Estimates, from a fitted model

Moreover, Sm$_2$ZnO$_4$ has an ML-estimated high-frequency relative permittivity of 4.0.